WO2 [C2/m, monoclinic], (001)-oriented surface, from the bulk band edges
functional: ML-r²SCAN+U
EA: 4.40 eV

Ni2AlSbO6 [R3, rhombohedral], (11-20)-oriented surface, from the bulk band edges
functional: ML-DFT-HSE06
EA: 4.47 eV

NaZnAlF6 [P321, trigonal], (10-10)-oriented surface, from the bulk band edges
functional: ML-DFT-HSE06
EA: 2.36 eV

Sb2Se5 [C2/m, monoclinic], (001)-oriented surface, from the bulk band edges
functional: ML-r²SCAN+rVV10
EA: 4.52 eV

Ca3SrO4 [Cmmm], (130) surface, from the bulk band edges
functional: ML-DFT-HSE06
EA: -0.28 eV

WN2 [P63/mmc, hexagonal], (0001)-oriented surface, from the bulk band edges
functional: ML-DFT-r2SCAN
EA: 6.16 eV

Pb2Se4S3 [Pmn21], (120) surface, from the bulk band edges
functional: ML-DFT-HSE06
EA: 3.96 eV

SrCuSbTe3 [Cmcm, orthorhombic], (011)-oriented surface, from the bulk band edges
functional: ML-DFT-HSE06
EA: 4.28 eV